Surrogate-model predictions

estimated r2SCAN+rVV10 gives an Y$_3$Ge$_4$(001)/Y$_4$C$_5$(100) stack a work of separation per unit area of 1.34 J/m2.
estimated r2SCAN+rVV10 gives a strontium orthovanadate (0001)/Sr$_3$Ti$_2$O$_7$(001) stack a work of separation per unit area of 0.79 J/m2.
estimated r2SCAN+rVV10 predicts that P-4m2 AlInAs2(112) [zincblende (110)] on Fm-3m ThO2(110) has a work of separation per unit area of 1.38 J/m2.
estimated r2SCAN+rVV10 gives a niobium monoxide (100)/cadmium(0001) stack a work of separation per unit area of 1.98 J/m2.
estimated r2SCAN+rVV10 gives an orthorhombic strontium zirconate (001)/magnesium orthogermanate (110) stack a work of separation per unit area of 3.1 J/m2.
estimated r2SCAN+rVV10 gives a PtSn(10-10)/magnesium germanium phosphide (110) stack (remark: this method failed a lab check: work of separation) a work of separation per unit area of 1.63 J/m2.
estimated r2SCAN+rVV10 gives palladium(001) on nickel disilicide (110) (fluorite structure) (remark: this method has passed no lab check, and failed one on pairs that react) an interface separation energy of 4.12 J/m2.
estimated r2SCAN+rVV10 gives a bismuth oxychloride (001)/cubic lanthanum aluminate (110) stack a work of separation per unit area of 0.37 J/m2.
estimated r2SCAN+rVV10 predicts that a PtSn(10-10)/KYS$_2$(0001) stack (remark: this method failed a lab check: work of separation) has a work of separation per unit area of 0.35 J/m2.
estimated r2SCAN+rVV10 predicts that an aluminum(100)/palladium(110) stack has a work of separation per unit area of 4.6 J/m2.
estimated r2SCAN+rVV10 gives a vanadium nitride (100)/rhodium(III) sulfide (100) stack (remark: this method failed a lab check: work of separation) a work of separation per unit area of 1.03 J/m2.
estimated r2SCAN+rVV10 predicts that a NbIr(100)/cubic lead titanate (110) stack (remark: this method failed a lab check: work of separation) has a work of separation per unit area of 3.32 J/m2.
estimated r2SCAN+rVV10 gives a scandium antimonide (100)/nickel subsulfide (10-11) stack a work of separation per unit area of 1.61 J/m2.
estimated r2SCAN+rVV10 predicts that a Ni$_5$Ge$_3$(100)/iron(100) stack has a work of separation per unit area of 3.79 J/m2.
estimated r2SCAN+rVV10 gives ruthenium aluminide (110) on nickel germanide (210) (MnP structure) (remark: this method has passed no lab check, and failed one on pairs that react) an interface separation energy of 3.2 J/m2.
estimated r2SCAN+rVV10 predicts that I4/mmm MoSi2(101) on P4/mmm BaNb4O6(001) has a work of separation per unit area of 1.52 J/m2.
estimated r2SCAN+rVV10 gives calcium(001) on dinickel silicide (210) (Co2Si structure) (remark: this method has passed no lab check, and failed one on pairs that react) an interface separation energy of 2.31 J/m2.
estimated r2SCAN+rVV10 predicts that a Fe$_3$Al$_2$Si$_4$(010)/SrMg(110) stack has a work of separation per unit area of 2.17 J/m2.
estimated r2SCAN+rVV10 predicts that Hf(0001) on TiSi(210) (FeB structure) (remark: this method has passed no lab check, and failed one on pairs that react) has an interface separation energy of 3.5 J/m2.
estimated r2SCAN+rVV10 predicts that a PtCoO$_2$(0001)/strontium chloride (111) stack (remark: this method failed a lab check: work of separation) has a work of separation per unit area of 1.41 J/m2.
estimated r2SCAN+rVV10 predicts that a pentatungsten trisilicide (100)/iridium trifluoride (10-11) stack (remark: this method failed a lab check: work of separation) has a work of separation per unit area of 3.34 J/m2.
estimated r2SCAN+rVV10 predicts that a Sr$_2$Ru$_3$O$_{10}$(10-1)/silver gallium sulfide (101) stack (remark: this method failed a lab check: work of separation) has a work of separation per unit area of 1.23 J/m2.
estimated r2SCAN+rVV10 gives a niobium diarsenide (20-1)/lithium zinc nitride (100) stack (remark: this method failed a lab check: work of separation) a work of separation per unit area of 1.25 J/m2.
estimated r2SCAN+rVV10 predicts that a Ti$_3$InN(110)/perovskite calcium stannate (010) stack (remark: this method failed a lab check: work of separation) has a work of separation per unit area of 4.47 J/m2.